# Neural-network predictions for possibly hypothetical materials (not simulated directly)

We ran ML-HSE06+SOC on the Al0.75Ga0.25Sb/AlAs heterojunction, strained to InAs (001) (remark: this method failed a lab check) and found that its Ec(AlAs) - Ec(Al0.75Ga0.25Sb) is -0.61 eV.
We ran ML-HSE06+SOC on the AlSb/GaAs heterojunction, strained to GaAs (110) (remark: this method failed a lab check) and found that its Ec(GaAs) - Ec(AlSb) is 0.23 eV.
We ran ML-HSE06+SOC on the Al0.5625Ga0.4375N/Cd0.125Zn0.875O heterojunction, strained to Al0.1875Ga0.8125N (10−10) (remark: this method failed a lab check) and found that its Ec(Cd0.125Zn0.875O) - Ec(Al0.5625Ga0.4375N) is -1.25 eV.
We ran ML-HSE06+SOC on the In0.1875Ga0.8125Sb/Zn0.125Mg0.875S0.375Te0.625 heterojunction, strained to ZnTe (001) (remark: this method failed a lab check) and found that its Ec(Zn0.125Mg0.875S0.375Te0.625) - Ec(In0.1875Ga0.8125Sb) is 0.58 eV.